Crystal, Theory, Remark, Band offset VBM(first layer) − VBM(second layer) [eV]
Ba0.5Pb0.5HfO3–KTa0.5Nb0.5O3 heterointerface on Y0.5Bi0.5Al0.25Sc0.75O3(001), an ML model of a dielectric-dependent hybrid+SOC, this method failed a lab check, 0.76
β-(Al0.625Ga0.375)2O3–β-Al0.75In0.25GaO3 heterointerface on β-Al0.5In0.25Ga1.25O3(010), an ML model of a dielectric-dependent hybrid+SOC, this method failed a lab check, -0.08